Learned estimates of DFT results for materials that may not exist (not calculations)

| Crystal | Space group | System | Method | Remark | Result |
|---|---|---|---|---|---|
| amorphous W87Cu13 | - | - | ML-DFT (r2SCAN) | a learned potential made the glass; the modulus is about 15% above a fully relaxed glass's | modulus of elasticity in tension 211 GPa |
| monoclinic Sc<sub>4</sub>Si<sub>2</sub>B<sub>3</sub>O<sub>15</sub> | P2<sub>1</sub>/m, no. 11 | N<sub>O</sub> center, in the growth regime where the defect forms most readily | ML-r2SCAN with HSE06 band edges | further charges may be stable | defect formation energy at mid-gap 2.8 eV |
| 1L-PtS<sub>2</sub> supported on Mo(111) | - | - | ML-r2SCAN+rVV10 | - | unrelaxed W<sub>sep</sub> 4.4 J m-2 |
| VCo2GeWO9 | C2/c | - | ML-r2SCAN+U | - | heat of formation -1.9 eV/atom |
| Sr2AlTaO6 | Fm-3m | (111) surface, from the bulk band edges | ML-DFT (r2SCAN) | - | E<sub>vac</sub> − E<sub>VBM</sub> 4.6 eV |
| triclinic Lu<sub>4</sub>ZrGe<sub>3</sub>O<sub>14</sub> | P1, no. 1 | v<sub>O</sub><sup>0</sup> center, μ_O at the O-rich limit | ML-DFT (r2SCAN) | - | defect formation enthalpy ΔH<sub>f</sub> 4.1 eV |
| orthorhombic Fe<sub>3</sub>Zn<sub>10</sub> | Fmm2, no. 42 | (0 1 0) face | ML-DFT (r2SCAN) | - | surface energy 1.3 J m-2 |
| 2L-SbNiTe | - | - | ML-r2SCAN+rVV10 | this method failed a lab check | W<sub>sep</sub> 0.52 J m-2 |
| cubic TlCu<sub>3</sub>S<sub>3</sub> | Pm-3n, no. 223 | (1 0 0) face | ML-DFT (r2SCAN) | - | r²SCAN adsorption energy of S 0.4 eV |
| orthorhombic Sr<sub>2</sub>Ag<sub>4</sub>PtCu<sub>3</sub> | Imm2, no. 44 | - | ML-DFT (r2SCAN) | - | shear modulus of elasticity 25 GPa |
| tetragonal CaLa<sub>2</sub>Pt<sub>2</sub> | P4/mbm, no. 127 | - | ML-DFT (r2SCAN) | - | ħω_p 3.0 eV |
| tetragonal MnSi<sub>2</sub>O<sub>6</sub> | P4<sub>2</sub>/mnm, no. 136 | (1 1 0) face | ML-r2SCAN+U | - | E<sub>vac</sub> − E<sub>VBM</sub> 7.8 eV |
| rhombohedral Zr<sub>18</sub>Sc<sub>3</sub>AlFe<sub>6</sub>Co<sub>4</sub> | R3m, no. 160 | - | ML-DFT (r2SCAN) | - | ħω_p 1.5 eV |
| rhombohedral LiCo<sub>3</sub>S<sub>5</sub> | R-3c, no. 167 | - | ML-DFT (r2SCAN) | - | predicted E<sub>g</sub> 0.5 eV |
| monoclinic Cu<sub>2</sub>ZnGeSe<sub>2</sub>S<sub>2</sub> | C2, no. 5 | Mg<sub>S</sub> center | ML-hybrid DFT (HSE06) | further charges may be stable | (0/-1) level relative to the valence band maximum 1.1 eV |
| trigonal Zr<sub>10</sub>Sc<sub>6</sub>Sn<sub>6</sub>Pt<sub>3</sub>Rh | P-3m1, no. 164 | - | ML-DFT (r2SCAN) | - | ħω_p 2.1 eV |